Estimated by a model fitted to DFT

We ran estimated HSE06 on the Mo_Zn-Li_i complex in wurtzite ZnO and found that its binding energy for Mo_Zn(+2) + Li_i(+1) → Mo_Zn–Li_i(+3) is -1.03 eV.
We ran ML-HSE06 on the Mo_Ga-Ga_i pair in beta-Ga2O3 and found that its binding energy in the neutral charge state is 0.76 eV.
We ran ML-estimated HSE06 on Sr on Al's site next to a vacancy of N in wurtzite AlN and found that its binding energy (attraction positive) for Sr_Al(-1) + v_N(0) → Sr_Al–v_N(-1) is 1.77 eV.
When Be replacing a Hf atom paired with Sr at a Hf site in polar orthorhombic HfO2 is calculated with ML-predicted HSE06, the defect-pair binding energy for Be_Hf(0) + Sr_Hf(0) → Be_Hf–Sr_Hf(0) is 2.13 eV.
We ran ML-HSE06 on an extra Na atom between lattice sites immediately neighbouring a single Sb atom replacing Ga in wurtzite GaN in P63mc and found that its equilibrium binding energy at the valence band's top is -0.96 eV.
When the Na_Zr-K_i complex in monoclinic ZrO2 in P21/c is calculated with surrogate HSE06, the charge-neutral pair binding energy is 5.84 eV.
We ran ML-estimated HSE06 on Mn occupying one Al site and interstitial Cr on neighbouring sites in alpha-Al2O3 in R-3c and found that its association energy for Mn_Al(+1) + Cr_i(+3) → Mn_Al–Cr_i(+4) is -1.01 eV.
We ran surrogate HSE06 on the nearest-neighbour configuration of a single Cr interstitial and one Ga atom in place of a host Si atom in zinc-blende SiGe (an ordered alloy) and found that its binding energy (positive if they attract) (between neutral defects) is 1.31 eV.
When a boron atom occupying a silicon site paired with gallium substituting for silicon in diamond cubic Si is calculated with ML-predicted HSE06, the binding energy, neutral complex from neutral partners is 0.2 eV.
When Sb on the Si site paired with a Fe interstitial in 4H-SiC is calculated with ML-estimated HSE06, the binding energy (positive if they attract) (Fermi level at the conduction band's bottom) is 0.08 eV.
We ran ML-HSE06 on the 1NN complex of a single Ag atom replacing Hf with Y on the Zr sublattice in HfZrO4 in Pc (an ordered alloy) and found that its binding energy for all-neutral constituents is 0.83 eV.
We ran ML-predicted HSE06 on the nearest-neighbour pair of Y substituting for Ti and Ge substituting for Sr in tetragonal SrTiO3 and found that its binding energy (positive if they attract) (between neutral defects) is 1.96 eV.